Estimated by a model fitted to DFT

{"compound": "Pm-3m RuAl(100) on Pmn21 Cu2CdSiSe4(010)", "method": "ML-estimated r2SCAN+rVV10", "remark": "this method failed a lab check: work of separation", "work of separation [J/m²]": 2.74}
{"compound": "Hf(0001) on NiSi2(110) (fluorite structure)", "method": "ML-estimated r2SCAN+rVV10", "remark": "this method has passed no lab check, and failed one on pairs that react", "work of separation [J/m²]": 4.04}
{"compound": "rhombohedral Bi(0001) on top of cubic ZrIr3(100)", "method": "ML-estimated r2SCAN+rVV10", "work of separation [J/m²]": 2.71}
{"compound": "paraelectric BaAl2O4(0001) on top of rhombohedral LiRhO2(0001)", "method": "ML-estimated r2SCAN+rVV10", "work of separation [J/m²]": 2.23}
{"compound": "monoclinic Ir4Si5(001) on top of monoclinic LaNbO4(010)", "method": "ML-estimated r2SCAN+rVV10", "remark": "this method failed a lab check: work of separation", "work of separation [J/m²]": 1.41}
{"compound": "TaN(11-20) (P-6m2) on top of cubic Fe(110)", "method": "ML-estimated r2SCAN+rVV10", "work of separation [J/m²]": 3.75}
{"compound": "tetragonal FePd(001) on top of cubic LiCl(100)", "method": "ML-estimated r2SCAN+rVV10", "remark": "this method failed a lab check: work of separation", "work of separation [J/m²]": 0.65}
{"compound": "tetragonal Nb5Si3(100) on top of orthorhombic Ru4Si3(001)", "method": "ML-estimated r2SCAN+rVV10", "work of separation [J/m²]": 4.18}